Surrogate-model predictions

{"compound": "LaGa2 (10-12) on top of WC (10-10)", "method": "surrogate r²SCAN+rVV10", "W_sep [J/m²]": 2.66}